1. AlVO4 in I-4: ML-r2SCAN electronic permittivity by r2SCAN 2.51
2. GaGeH$_3$CO$_3$ in No. 2: ML-HSE06 electronic permittivity 2.75
3. Rb$_8$Ni$_9$Te$_{12}$Pd$_3$Se$_4$ in No. 70: ML-r²SCAN and r²SCAN+rVV10 electronic permittivity 9.0
4. Li$_6$Nb$_2$O$_7$ (lithium niobium oxide) in No. 2: ML-HSE06 electronic permittivity 4.43
5. Cs$_7$Au$_5$Br$_{10}$F$_{12}$ in No. 217: ML-r²SCAN and r²SCAN+rVV10 electronic permittivity 3.00
6. GaSnNpO$_6$ (gallium tin neptunium oxide) in No. 14: ML-r²SCAN+U and HSE06 electronic permittivity 4.46
7. wurtz-stannite Cu$_2$MgSiSe$_4$: ML-r2SCAN electronic permittivity by r2SCAN 7.11
8. RbNa$_2$PS$_4$ in No. 121: ML-r2SCAN electronic permittivity by r2SCAN 3.52
9. Ca$_3$Mo$_2$O$_9$ (calcium molybdenum oxide) in No. 167: ML-HSE06 electronic permittivity 3.83
10. BaLaAl3O7 in P21: ML-r2SCAN electronic permittivity 3.14
11. Y$_6$TeO$_{12}$ in No. 148: ML-PBEsol+U electronic permittivity 4.13
12. Cs$_2$Cd(PO$_4$)F in No. 62: ML-r2SCAN electronic permittivity 2.64
13. Ce$_3$SiO$_8$ in No. 156: ML-r2SCAN electronic permittivity by r2SCAN 5.73
14. DyV$_2$NiBi$_2$O$_9$ in No. 1: ML-HSE06, on the structure from r²SCAN+U electronic permittivity 5.96
15. Rb2LiAlP2 in Ibam: ML-r2SCAN electronic permittivity by r2SCAN 5.40
16. CaZnSe2 in Pmn21: ML-HSE06 electronic permittivity 5.42
17. Sr$_2$CaCrO$_6$ (strontium calcium chromium oxide) in No. 2: ML-r²SCAN and r²SCAN+rVV10 electronic permittivity 5.08
18. Pb$_2$CrSbO$_6$ in No. 225: ML-HSE06 electronic permittivity 5.70
19. ScRhCl6 in C2: ML-r²SCAN and r²SCAN+rVV10 electronic permittivity 3.95
20. Mg$_6$Ga$_4$As$_4$Se$_4$S$_3$ in No. 25: ML-r2SCAN electronic permittivity by r2SCAN 6.54
21. monoclinic RbK₂PtO₂ in Pc: ML-PBEsol+U electronic permittivity 4.25
22. Si$_3$Sb$_4$ in No. 121: ML-r2SCAN electronic permittivity by r2SCAN 16.6
23. SrLu2Se4 in Pnma: ML-r2SCAN electronic permittivity by r2SCAN 6.27
24. La2Y3GaS9 in P2/m: ML-r2SCAN electronic permittivity 6.29